Rough figures, taken from calculations and perturbed at random.

For the oxygen–vacancy pair moving on the fluorine sublattice in fluorite-type CaF2 (#225, q=0), the top of the highest hop in which the guest moves at the approximate r²SCAN level of theory is about 1.1 eV.
Modelling a defect pair of a nitrogen substitutional on oxygen and hydrogen at an interstitial site in cubic O3Sc2 (#206) with approximate r²SCAN, one finds that the metastable transition level above valence band (+3/+2) is about 0.2 eV.
For Ba on amorphous HfO2 (remark: a learned potential made the glass), approximate r²SCAN gives the unrelaxed work of separation as 2.12 J/m².
Q: What is the approximate r²SCAN unrelaxed work of separation for a largely disordered ReY gate on a-HfO2 (remark: a learned potential made the glass)? A: 4.5 J/m².
For the binding energy (positive if they attract) (v_O(+2) + v_Zr(-2) → v_O–v_Zr(0)) of a vacancy of O next to a vacancy of Zr in monoclinic ZrO2 (P21/c) (remark: the host may rearrange around v_O–v_Zr(0); the host may rearrange around v_Zr(-2); v_Zr can rearrange into a lower defect), approximate r²SCAN yields about 2.2 eV.
Here the segregation energy at the deepest site for Ta with Zn in solid solution (800 K) is given by approximate r²SCAN as -1.0 eV.
At the approximate r²SCAN level, the transition level above valence band (0/-2) for O on N's site next to interstitial N in wurtzite AlN (P63mc) (remark: O_N–N_i(-2) has rearranged away from the named sites) is about 2.63 eV.
Property: binding energy (positive if they attract) (Al_Hf(0) + La_Zr(0) → Al_Hf–La_Zr(0)); system: Al on Hf's site next to La on Zr's site in HfZrO4 (Pc, an ordered alloy) (remark: Al_Hf–La_Zr(0) can rearrange into a lower defect; the host may rearrange around Al_Hf–La_Zr(0); Al_Hf–La_Zr can rearrange into a lower defect); approximate HSE06 value: about 1.34 eV.
The approximate HSE06 + SOC value of the electron barrier from the first layer into the second for GaAs/Al0.75Ga0.25As0.5P0.5 on GaAs(110) is about 0.2 eV.
Going by approximate r2SCAN+rVV10 with HSE06 band edges, the hole barrier from the lower sheet into the upper for a WSTe/HfSeS van der Waals heterostructure (remark: unreliable, as it has next to no gap; this method failed a lab check: barrier for holes) should be -0.99 eV.
Approximate r²SCAN predicts the metastable transition level above valence band (-2/-3) for a defect pair of a magnesium substitutional on hafnium and a nitrogen substitutional on oxygen in polar orthorhombic HfO2 (#29) to be about 1.84 eV.
The hole barrier obtained with approximate r2SCAN+rVV10 with HSE06 band edges for I41/amd YSi2(101) on I-42d AgInTe2(110) (remark: this method failed a lab check: a barrier's change between two metals on one substrate) is 0.41 eV.
Approximate PBE0 transition level above valence band (-1/-2) for a defect pair of an aluminum substitutional on silicon and a titanium substitutional on silicon in beta-N4Si3: about 4.57 eV.
